Estimated by a model fitted to DFT

We ran surrogate r²SCAN+rVV10 on TiSi(001)/Ca₄P₂O(110) (remark: this method failed a lab check: work of separation) and found that its separation work is 1.1 J/m2.
We ran surrogate r²SCAN+rVV10 on AlN(10-10)/K₂PtCl₄(111) and found that its separation work is 0.6 J/m2.